YSnBi (#63)
functional: ML-r2SCAN meta-GGA
energy width ΔE of the hyperbolic window: 0.000 eV

Be4Au3 (I4/mmm)
functional: ML-r2SCAN meta-GGA
energy width ΔE of the hyperbolic window: 0.000 eV

Mg5Ag6Ga (#71)
functional: ML-r2SCAN meta-GGA
energy width ΔE of the hyperbolic window: 0.000 eV

Mn2Co2IrPtSi2 (#156)
functional: ML-r2SCAN meta-GGA
energy width ΔE of the hyperbolic window: 0.000 eV